{"compound": "tetragonal Ca1 Ga4 Mg8", "space_group": "I4/mmm", "method": "ML-r2SCAN", "reflectance at the dip [%]": 72.3}
{"compound": "rhombohedral Al6 Ga3 Na6 Pt19", "space_group": "R3", "method": "ML-r2SCAN", "reflectance at the dip [%]": 53.2}
{"compound": "Mo2CrPd2", "space_group": "I4/mmm", "method": "ML-r2SCAN", "reflectance at the dip [%]": 58.6}
{"compound": "monoclinic Al2 Ca3 Zn4", "space_group": "C2/m", "method": "ML-r2SCAN", "reflectance at the dip [%]": 52.1}
{"compound": "Hf7Cu5Sb6P6", "space_group": "P4/nmm", "method": "ML-r2SCAN", "reflectance at the dip [%]": 45.9}
{"compound": "La2Ba3CuGa4", "space_group": "P-4m2", "method": "ML-r2SCAN", "reflectance at the dip [%]": 51.5}
{"compound": "orthorhombic Ge4 Pt3 Sr2 Zn1", "space_group": "Pmm2", "method": "ML-r2SCAN", "reflectance at the dip [%]": 41.1}
{"compound": "SrZnP2", "space_group": "P42/nmc", "method": "ML-r2SCAN", "reflectance at the dip [%]": 18.3}
{"compound": "orthorhombic Ag1 Ra1 V2", "space_group": "Cmcm", "method": "ML-r2SCAN+rVV10", "reflectance at the dip [%]": 45.1}
{"compound": "monoclinic In3 Pt2 Se2 Zn1", "space_group": "Cm", "method": "ML-r2SCAN", "reflectance at the dip [%]": 38.3}
{"compound": "orthorhombic Ga11 Sr3", "space_group": "Immm", "method": "ML-r2SCAN", "reflectance at the dip [%]": 60.4}
{"compound": "tetragonal Ag3 Cl10 K4", "space_group": "I4/mmm", "method": "ML-r2SCAN+rVV10", "reflectance at the dip [%]": 1.5}
{"compound": "Y8Sb3Te4S", "space_group": "R-3m", "method": "ML-r2SCAN+rVV10", "reflectance at the dip [%]": 22.5}
{"compound": "Ca5RhPt4", "space_group": "P4/mmm", "method": "ML-r2SCAN", "reflectance at the dip [%]": 51.0}
{"compound": "tetragonal Ge1 Mg2 Ni1", "space_group": "P4/mmm", "method": "ML-r2SCAN", "reflectance at the dip [%]": 49.0}
{"compound": "Si2Rh12P7", "space_group": "P-6", "method": "ML-r2SCAN", "reflectance at the dip [%]": 46.2}
{"compound": "tetragonal Al3 Ge1 Ni4", "space_group": "P4/mmm", "method": "ML-r2SCAN", "reflectance at the dip [%]": 39.9}
{"compound": "orthorhombic Hf3 Mg2 Pd1", "space_group": "Cmmm", "method": "ML-r2SCAN", "reflectance at the dip [%]": 50.3}
{"compound": "La3Ag2Ga", "space_group": "P-3m1", "method": "ML-r2SCAN", "reflectance at the dip [%]": 51.0}
{"compound": "MnGaNi4S8", "space_group": "F-43m", "method": "ML-r2SCAN", "reflectance at the dip [%]": 32.9}
{"compound": "tetragonal Nb2 Sc1 V1", "space_group": "P4/mmm", "method": "ML-r2SCAN", "reflectance at the dip [%]": 51.6}
{"compound": "rhombohedral O1 Pd6 Si1 Sr2", "space_group": "R-3m", "method": "ML-r2SCAN", "reflectance at the dip [%]": 46.1}
{"compound": "monoclinic C6 Nb5 Ti1", "space_group": "C2/m", "method": "ML-r2SCAN", "reflectance at the dip [%]": 33.6}
{"compound": "monoclinic C2 La2 Se1", "space_group": "C2/c", "method": "ML-r2SCAN", "reflectance at the dip [%]": 17.1}
{"compound": "hexagonal Ca9 Co3 Cu2 Ge2 Zn1", "space_group": "P-62m", "method": "ML-r2SCAN", "reflectance at the dip [%]": 45.8}
{"compound": "NdRh3Be", "space_group": "Pm-3m", "method": "ML-r2SCAN", "reflectance at the dip [%]": 45.3}
{"compound": "trigonal Cu4 Mo1 Ti12 W7", "space_group": "P-31m", "method": "ML-r2SCAN", "reflectance at the dip [%]": 50.5}
{"compound": "Sr2PdZn3", "space_group": "Cm", "method": "ML-r2SCAN", "reflectance at the dip [%]": 58.2}
{"compound": "cubic Hf3 In2 Ir1 V3", "space_group": "P2_13", "method": "ML-r2SCAN", "reflectance at the dip [%]": 46.8}
{"compound": "rhombohedral Al2 Mn1 Pt4 V1 Zn8", "space_group": "R-3m", "method": "ML-r2SCAN", "reflectance at the dip [%]": 49.3}
{"compound": "tetragonal Se3 Si1 Y4", "space_group": "I4/mmm", "method": "ML-r2SCAN", "reflectance at the dip [%]": 23.2}
{"compound": "cubic Au1 Cu1 Ga1 In1", "space_group": "F-43m", "method": "ML-r2SCAN", "reflectance at the dip [%]": 72.4}